Machine-learning estimates, not calculations

When substitutional Mg on the Si site and the Ga-on-Si substitution on neighbouring sites in beta-Si3N4 [P63/m] is calculated with ML-predicted HSE06, the reaction energy gain for Ga_Si(-1) + Mg_Si(-2) → Ga_Si–Mg_Si(-3) is -1.4 eV.